Surrogate-model predictions for materials that may not exist.

1. Er2 Fe2 Ti1 V1 [P4/nmm, no. 129]: ML-r2SCAN+rVV10 ΔE_f 0.00 eV/atom
2. Ca1 Ni6 Tl4 [P6̄m2, no. 187]: ML-r2SCAN meta-GGA incompressibility 96 GPa
3. B1 Cr1 Ta1 [Pnma, no. 62]: ML-r2SCAN meta-GGA incompressibility 291 GPa
4. Ba3 Ge1 O5 [P4̄3m, no. 215]: ML-r2SCAN meta-GGA (remark: without LO-TO splitting) highest Γ-point phonon frequency 730 cm^-1
5. single-layer GeS on a TaSe₂ electrode: ML-r2SCAN+rVV10 with HSE06 band edges (remark: this method failed a lab check) Φ_Bn 2.13 eV
6. Hf1 Na3 O5 W1 [C2/m, no. 12], T = 300 K: ML-r2SCAN+U isotopically pure lattice thermal conductivity 6.6 W/m-K
7. Ir2 La1 O2 Pt2 Y1 [P1̄, no. 2]: ML-r2SCAN meta-GGA (remark: without LO-TO splitting) highest Γ-point phonon frequency 536 cm^-1
8. Mg26Hg9SnTe36 [P-4m2], (100) surface: ML-r2SCAN meta-GGA γ_surf 0.31 J/m^2
9. B1 La1 N1 O3 Y1 [P1̄, no. 2]: ML-r2SCAN meta-GGA G 51 GPa
10. lutetium tantalate [P2/c, no. 13], Zr_Lu defect: ML-HSE06 hybrid DFT (remark: further charges may be stable) (0/1-) charge transition level above the VBM 5.40 eV
11. Hf3 O8 Th1 [P1̄, no. 2], neutral V_Th defect, μ_Th at the Th-rich limit: ML-r2SCAN meta-GGA energy of formation 15.83 eV
12. Pmmn Cu3Al(100) on Fm-3m Li3Sb(111): ML-r2SCAN+rVV10 (remark: this method failed a lab check) W_sep 1.09 J/m^2
13. Ba2 Mn1 S4 [Pmn2₁, no. 31]: ML-r2SCAN+rVV10 predicted bandgap 0.06 eV
14. single-layer SnSe on an Au (100) electrode: ML-r2SCAN+rVV10 with HSE06 band edges (remark: this method failed a lab check) Φ_Bn 0.85 eV
15. melt-quenched amorphous Si₀.₆₂Hf₀.₃Zn₀.₀₈O₁.₉₂: ML-r2SCAN+rVV10 (remark: a learned potential made the glass) formation energy relative to the pure elements -3.09 eV/atom
16. lutetium phosphate [P2₁/c, no. 14]: ML-HSE06 hybrid DFT high-frequency dielectric constant 3.13
17. GeS2 [Fdd2]: ML-r2SCAN meta-GGA high-frequency dielectric constant 4.76
18. MgAuGe [F-43m]: ML-r2SCAN meta-GGA incompressibility 84 GPa
19. Hf15Ge16Bi [Cm]: ML-r2SCAN meta-GGA predicted bandgap 0.00 eV
20. F11 Ga2 Mn1 Mo1 [R3̄, no. 148]: ML-HSE06 hybrid DFT high-frequency dielectric constant 2.27
21. Ag1 Bi1 Gd1 Sm1 Te5 [P1̄, no. 2], T = 300 K: ML-r2SCAN+rVV10 isotopically pure lattice thermal conductivity 0.87 W/m-K
22. Al1 La1 Pd1 [Pnma, no. 62]: ML-r2SCAN meta-GGA incompressibility 83 GPa
23. ε-ZnO₂H₂ (001) on a tetragonal BaTe₃ (100) substrate: ML-r2SCAN+rVV10 (remark: this method failed a lab check) W_sep 0.77 J/m^2
24. Ca2 S10 Sr1 V4 [I4, no. 79]: ML-r2SCAN meta-GGA high-frequency dielectric constant 8.8